These calculated values have been blurred a little, so none is exact

At the approximate HSE level, Sc on Hf's site next to Ti on Hf's site in HfO2 (space group Pca21) shows an E_bind (neutral defects, positive = bound) of -0.06 eV.
At the approximate HSE level, a defect pair of a C vacancy and vanadium replacing Si in 4H-silicon carbide (space group P6_3mc) shows a charge-state transition level (0/-) under the CBM of 2.08 eV.